## amorphous iron-cobalt-silicon-boron (48 at.% Fe, 22 at.% Co, 10 at.% Si and 20 at.% B)
ML-r2SCAN results
remark: a learned potential made the glass
density: 7.23 g/cm³

## SrMgGa6B10Ir6 in Cmmm
ML-r2SCAN results
plasma frequency: 2.71 eV